The following values are all machine-learning estimates of the named functional's results, rather than calculations or measurements. Some random noise has been added.

For the interfacial dopant segregation energy of a single Zr interstitial located at the Si(001)/amorphous AlO1.29N0.14 boundary (remark: an idealized interface; a learned potential made the glass), ML-r2SCAN yields about -0.3 eV.
If ML-r2SCAN is used for an extra Zr atom between lattice sites at the plane of contact between amorphous ScTaO4 and SiGe(001) (remark: an idealized interface; a learned potential made the glass), the resulting segregation energy (best interface site versus semiconductor bulk, negative values favour pile-up) is about -5.5 eV.
ML-r2SCAN+rVV10 work of separation for an interface holding N at 0.86 monolayer coverage between Au(111) and Re-ended rhenium diboride-type ReB2(0001) (remark: this method has passed no lab check, and failed one on pairs that react): about 1.5 J/m².
For the work of separation after relaxation of a film of Cu(111) on N-ended tungsten carbide-type TaN(10-12) with 5.8 atoms/nm² of O at the interface (remark: not checked against measurements), ML-r2SCAN yields about 0.4 J/m2.
We consider an extra B atom between lattice sites at an interface site in the VSi2 (CrSi2 type)/Ge(001) stack (remark: an idealized interface), for which the ML-r2SCAN segregation energy (energy change on moving the dopant from inside the semiconductor to its most stable interface site) is about -3.3 eV.
This section concerns interstitial Li at the interface that Si(001) forms with TaGe2 (CrSi2 type) (remark: an idealized interface), whose bulk-to-interface transfer energy (dopant energy at the best interface site minus that in the semiconductor) in ML-r2SCAN is -1.1 eV.
